Estimates, from a fitted model

Each compound, then its ML-estimated band gap [eV]
BiSCl0.73I0.27 is 1.7
SbO6S8Cl5 is 2.8
As5IO7 is 3.2
AgGa3Na2Se6 is 2.2
Pmn21 HgMo0.06S0.94O4 is 3.9
FeY2I2O11 is 2.4
GaAs0.87P0.13 is 1.6
Cs2S9Sb2Y2 is 2.2
Ba2Y0.25Eu0.75SO6 is 2.7
CsPbBr2.82Cl0.18 is 2.4
R-3c Fe0.95Ca0.05CO3 is 3.4
Sr4Ga5CuSe12 is 2.0
BaIn2As2.8P1.2O14 is 3.6
ZnMg5O6 is 6.3
Bi2ZnPdO6 is 1.4
Ta2Ir2InSb is 1.3